Calculated results with some random noise added

Within approximate hybrid DFT (HSE06), the Zr_Y-Ca_Y associate in cubic O3Y2 in Ia-3 is found to have an E_b (positive = bound) for Ca_Y⁻ + Zr_Y⁻ ⇌ (Ca_Y-Zr_Y)²⁻ of 0.23 eV.

Within approximate hybrid DFT (HSE06), the P_Si-Ge_Si associate in beta-N4Si3 in P6_3/m (remark: Ge_Si–P_Si(-3) has rearranged away from the named sites; some electrons of Ge_Si–P_Si(-3) may be the host's own) is found to have an E_b (positive = bound) for Ge_Si²⁻ + P_Si⁻ ⇌ (Ge_Si-P_Si)³⁻ of -0.39 eV.

Diffusion of interstitial In in polar orthorhombic HfO2 (q = +3) was studied in approximate hybrid DFT (HSE06) (remark: r2SCAN's barrier changed by +0.53 eV from the smaller supercell to the larger, so it may not be converged in the cell's size), where its ΔE_m ([0 0 1] direction) equals 2.26 eV.

Within approximate hybrid DFT (HSE06), Al on Si's site next to interstitial Na in α-quartz SiO2 in P3221 (remark: the host may rearrange around Al_Si–Na_i(-2); some electrons of Al_Si–Na_i(-2) may be the host's own) is found to have a transition level ε(2-/0) measured from the VBM of 7.62 eV.

Na migration by the interstitial mechanism in Al2O3 in R-3c (corundum, charge +1) was studied in approximate DFT (r2SCAN), where its 2D migration barrier in the (0 0 1) plane equals 2.94 eV.

The Be_B-Be_B associate in hexagonal BN was studied in approximate hybrid DFT (HSE06), where its E_b (positive = bound) for Be_B⁻ + Be_B⁰ ⇌ (Be_B-Be_B)⁻ equals 0.48 eV.

Within approximate DFT (r2SCAN), As migration by the interstitial mechanism in MoS2 in P63/mmc (bulk 2H, charge 0, unpaired electrons: 1) (remark: r2SCAN's barrier changed by -0.16 eV from the smaller supercell to the larger, so it may not be converged in the cell's size; By r2SCAN's final energies the form with 3 unpaired electrons is 0.04 eV lower, but its own barrier failed a test) is found to have a 2D migration barrier in the (0 0 1) plane of 0.38 eV.

Diffusion of interstitial Zn in rhombohedral LiO3Ta (q = +2) was studied in approximate DFT (r2SCAN), where its 2D migration barrier in the (0 0 1) plane equals 2.07 eV.

The Ta_W-N_Se associate in 2H-Se2W was studied in approximate hybrid DFT (HSE06), where its E_b (positive = bound) for N_Se⁰ + Ta_W⁻ ⇌ (N_Se-Ta_W)⁻ equals -0.22 eV.

Diffusion of interstitial Hf in β-Ga2O3 (q = +4) was studied in approximate DFT (r2SCAN) (remark: In r2SCAN a form with the displaced host atom further from the guest, or the host further rearranged, lies up to 0.4 eV below the lowest compact form), where its ΔE_m ([0 0 1] direction) equals 0.72 eV.

Within approximate hybrid DFT (HSE06), the Ca_Zr-C_O associate in monoclinic O2Zr is found to have an E_b (positive = bound) for Fermi energy at the conduction band edge of -1.18 eV.

Within approximate hybrid DFT (HSE06), the v_P-C_P associate in zinc-blende InP in F-43m is found to have an E_b (positive = bound) for Fermi energy at mid-gap of 0.66 eV.

The P_Ge-B_Ge associate in diamond-cubic Ge in Fd-3m was studied in approximate hybrid DFT (HSE06), where its E_b (positive = bound) for Fermi energy at the valence band edge equals 0.45 eV.

The v_Si-B_C associate in 3C-CSi in F-43m was studied in approximate hybrid DFT (HSE06) (remark: B_C–v_Si(0) can rearrange into a lower defect; v_Si can rearrange into a lower defect), where its E_b (positive = bound) for B_C⁰ + v_Si⁰ ⇌ (B_C-v_Si)⁰ equals 2.09 eV.

Within approximate hybrid DFT (HSE06), Cu migration by the interstitial mechanism in CaF2 in Fm-3m (fluorite-type, charge +2, unpaired electrons: 1) is found to have a 3D migration barrier of 2.46 eV.

The v_N-Sc_Ga associate in wurtzite GaN was studied in approximate hybrid DFT (HSE06), where its E_b (positive = bound) for Sc_Ga⁰ + v_N²⁺ ⇌ (Sc_Ga-v_N)²⁺ equals 0.29 eV.

The La_Hf-B_Si associate in zircon-type HfO4Si was studied in approximate hybrid DFT (HSE06), where its E_b (positive = bound) for B_Si⁺ + La_Hf⁻ ⇌ (B_Si-La_Hf)⁰ equals 1.75 eV.

The N_P-Mg_Ga associate in zinc-blende GaP in F-43m was studied in approximate hybrid DFT (HSE06), where its E_b (positive = bound) for Mg_Ga⁻ + N_P⁰ ⇌ (Mg_Ga-N_P)⁻ equals 0.83 eV.

The Se_As-S_As associate in zinc-blende AsGa was studied in approximate hybrid DFT (HSE06), where its E_b (positive = bound) for S_As⁺ + Se_As⁺ ⇌ (S_As-Se_As)²⁺ equals -0.18 eV.

Within approximate hybrid DFT (HSE06), the v_La-Ca_La associate in rhombohedral AlLaO3 (remark: the host may rearrange around Ca_La–v_La(0)) is found to have an E_b (positive = bound) for neutral pair from neutral constituents of 1.22 eV.

Within approximate hybrid DFT (HSE06), diffusion of interstitial Li in ordered zinc-blende As2GaIn (q = +1) is found to have a 2D migration barrier in the (0 0 1) plane of 0.72 eV.

Within approximate DFT (r2SCAN), diffusion of interstitial Cl in diamond-cubic C (q = +1) is found to have a 3D migration barrier of 0.72 eV.

The B_Si-Al_Si associate in c-Si was studied in approximate hybrid DFT (HSE06), where its transition level ε(2-/-) measured down from the CBM equals 0.94 eV.

Within approximate hybrid DFT (HSE06), Mg on Ti's site next to a vacancy of O in anatase TiO2 in I41/amd (remark: Mg_Ti–v_O(+2) is lower with its parts further apart; the host may rearrange around Mg_Ti–v_O(+2)) is found to have a transition level ε(0/2+) measured from the VBM of 1.22 eV.